Machine-learning estimates, not calculations

According to ML-predicted r2SCAN+rVV10, the InSe (0001) (P6_3/mmc)/cubic LiF (100) interface has an interfacial work of separation of 0.21 J/m2.